BaAg2SnO4 in I222, no. 23, Ba-on-Sn antisite (BaSn); ML-r2SCAN+rVV10 with HSE06 band edges (remark: further charges may be stable); (0/1−) acceptor level above the valence band: 0.20 eV
Zn2Sc2O5 in Pca21, no. 29; ML-r²SCAN; ion-clamped dielectric constant (r²SCAN): 4.29
β-Ga2O3(100)–Pt2Si interface; ML-r²SCAN; energy per unit interface area: 0.62 J/m2
LaB4 in P4/mbm; ML-r²SCAN; K_0: 171 GPa
Sr3Nd4O9 in R3; ML-HSE06; static dielectric constant κ: 20.2
NdSbTe3 in R3m, no. 160; ML-HSE06 (remark: 4f levels left out); predicted energy band gap: 1.00 eV
Y4Pd4Ga3 in C2/c, no. 15; ML-r²SCAN; Drude plasma frequency: 2.74 eV
SnTa2O6 in R3m; ML-r²SCAN; average linear thermal expansion coefficient at room temperature: 4.4 ×10⁻⁶ K⁻¹